These calculated values have been blurred a little, so none is exact

formula & system & functional & remark & result \\
\hline
4H-silicon carbide & defect pair of B at the C position and a F interstitial defect ($\mathrm{B_{C}}$–$\mathrm{F_{i}}$) & approximate HSE06 hybrid DFT & - & association energy for neutral pair from neutral constituents (positive if bound) 3 eV \\
monoclinic hafnia & defect pair of S at the O position and W at the Hf position (SO–WHf) & approximate HSE06 hybrid DFT & S_O–W_Hf(+6) may not be converged; the host may rearrange around S_O–W_Hf(+6); a level of S_O–W_Hf may be missing & association energy for $\mathrm{S_{O}}^{4+}$ + $\mathrm{W_{Hf}}^{2+}$ -> ($\mathrm{S_{O}}$-$\mathrm{W_{Hf}}$)$^{6+}$ (positive if bound) -1.75 eV \\